{"compound": "CsBa2PuO6", "space_group": "C2", "method": "ML-r2SCAN+U", "conduction-band density-of-states effective mass [mₑ]": 23.9}
{"compound": "SrGa3Cr9O19", "space_group": "P63mc", "method": "ML-r2SCAN+U", "conduction-band density-of-states effective mass [mₑ]": 3.2}
{"compound": "Yb2BiFeO7", "space_group": "Imma", "method": "ML-r2SCAN+U", "conduction-band density-of-states effective mass [mₑ]": 1.43}
{"compound": "Cs6BaH2Br5Cl2", "space_group": "C2/c", "method": "ML-r2SCAN+rVV10", "conduction-band density-of-states effective mass [mₑ]": 1.58}
{"compound": "CsYSeS", "space_group": "P21/m", "method": "ML-r²SCAN", "conduction-band density-of-states effective mass [mₑ]": 0.95}
{"compound": "RbSr2AsI2", "space_group": "Pmmn", "method": "ML-r²SCAN", "conduction-band density-of-states effective mass [mₑ]": 0.63}
{"compound": "O5H5Sb9", "space_group": "P-1", "method": "ML-r2SCAN+rVV10", "conduction-band density-of-states effective mass [mₑ]": 1.33}
{"compound": "Ba11Nb6S26", "space_group": "P1", "method": "ML-r2SCAN+rVV10", "conduction-band density-of-states effective mass [mₑ]": 1.91}